Estimates, from a fitted model

compound | ML-estimated thermal conductivity [W/(cm K)]
Au$_{0.85}$Pb$_{0.15}$Br$_{3}$ (gold lead bromide) | 0.00472
Hf$_{4}$Si$_{5}$Cd$_{2}$ | 0.152
Pb0.97Sn0.03S | 0.0175
NaLu(WO$_{4}$)$_{2}$ | 0.0285
Cs$_{3}$P$_{2}$S$_{11}$ | 0.0088
Ca$_{3}$I$_{9}$NaTl$_{2}$ | 0.00363
Bi3Ir | 0.0233
N$_{2}$O$_{4}$Pt (I$\bar{4}$2d) | 0.0433
BaSb$_{3}$ (barium antimonide) | 0.0138
ScRuSb (scandium ruthenium antimonide) | 0.141
KTmW2O8 | 0.0291
Ca0.35Sr0.65F2 | 0.0374
Zr$_{0.48}$Ti$_{0.52}$CoSb (zirconium titanium cobalt antimonide) (F$\bar{4}$3m) | 0.120
ScSbSe$_{4}$ | 0.0151
Ca$_{2}$ZnAsP | 0.0219
In$_{2}$NiO$_{4}$ (indium nickel oxide) | 0.071